Estimates for ideal, clean interfaces

Within estimated r2SCAN+rVV10, the Cu3Au-type VIr3(100)/hexagonal Ta2GaC(0001) interface is found to have a W_sep of 6.82 J m⁻².

Within estimated r2SCAN+rVV10, La(111) on LaGaO3(120) (orthorhombic perovskite structure) (remark: this method failed a lab check: a work of adhesion's change between two substrates) is found to have a W_sep of 2.52 J m⁻².

the rhombohedral B6As(10-11)/cubic ZnSe(110) interface was studied in estimated r2SCAN+rVV10, where its W_sep equals 1.46 J m⁻².

Within estimated r2SCAN+rVV10, the pyrochlore Bi2Ir2O7(100)/body-centered cubic Mo(100) interface is found to have a W_sep of 4.03 J m⁻².

the CaCu5-type YCo5(0001)/palmierite-type Sr3V2O8(0001) interface was studied in estimated r2SCAN+rVV10 (remark: this method failed a lab check: work of separation), where its W_sep equals 0.9 J m⁻².

the monoclinic Nb2Se(001)/cubic HfC(100) interface was studied in estimated r2SCAN+rVV10, where its W_sep equals 1.67 J m⁻².

the cubic HoTe(100)/cubic YH2(110) interface was studied in estimated r2SCAN+rVV10, where its W_sep equals 1.11 J m⁻².

the tetragonal PaAs2(001)/hexagonal Nb2AlC(0001) interface was studied in estimated r2SCAN+rVV10, where its W_sep equals 3.26 J m⁻².